Output of a DFT surrogate for real and hypothetical materials

[ML-DFT-r2SCAN] Y10Al4Fe intermetallic (Ibam): localised surface plasmon Q factor (−ε_1/ε_2) for 633 nm light = 0.1
[ML-DFT-r2SCAN] La2Cu2In intermetallic (Cmmm): localised surface plasmon Q factor (−ε_1/ε_2) for 633 nm light = 0.2
[ML-DFT-r2SCAN] CaPm3Al6PdRh (Imm2): localised surface plasmon Q factor (−ε_1/ε_2) for 633 nm light = 0.1
[ML-r2SCAN+rVV10] NbSe3 (niobium triselenide) (Cmcm): localised surface plasmon Q factor (−ε_1/ε_2) for 633 nm light = 0.0
[ML-DFT-r2SCAN] La2PdFe3Ga2 intermetallic (P3m1): localised surface plasmon Q factor (−ε_1/ε_2) for 633 nm light = 0.1
[ML-DFT-r2SCAN] Ba2PtHg6 intermetallic (P-3m1): localised surface plasmon Q factor (−ε_1/ε_2) for 633 nm light = 0.4
[ML-r2SCAN+rVV10] lithium mercury thallium antimonide LiHgTl3Sb4 (P-43m): localised surface plasmon Q factor (−ε_1/ε_2) for 633 nm light = 0.0
[ML-DFT-r2SCAN] Sr2RhPt4Ga3 (P-4m2): localised surface plasmon Q factor (−ε_1/ε_2) for 633 nm light = 0.3
[ML-DFT-r2SCAN] La2MnPt4Si3 (P-4m2): localised surface plasmon Q factor (−ε_1/ε_2) for 633 nm light = 0.1
[ML-DFT-r2SCAN] Sc2V3Cr (R-3m): localised surface plasmon Q factor (−ε_1/ε_2) for 633 nm light = 0.1
[ML-DFT-r2SCAN] BaO2Ag3 (P6/mmm): localised surface plasmon Q factor (−ε_1/ε_2) for 633 nm light = 0.0
[ML-DFT-r2SCAN] Ca5CuZn4 intermetallic (P4/mmm): localised surface plasmon Q factor (−ε_1/ε_2) for 633 nm light = 0.7
[ML-DFT-r2SCAN] Ca2ZnPt3Ga4 (P-4m2): localised surface plasmon Q factor (−ε_1/ε_2) for 633 nm light = 0.9
[ML-DFT-r2SCAN] copper zinc germanide Cu4Zn4Ge (P-1): localised surface plasmon Q factor (−ε_1/ε_2) for 633 nm light = 0.7
[ML-DFT-r2SCAN] HfTiCAs (P63mc): localised surface plasmon Q factor (−ε_1/ε_2) for 633 nm light = 0.0
[ML-DFT-r2SCAN] Mg3Pd2Cu (Cmmm): localised surface plasmon Q factor (−ε_1/ε_2) for 633 nm light = 2.0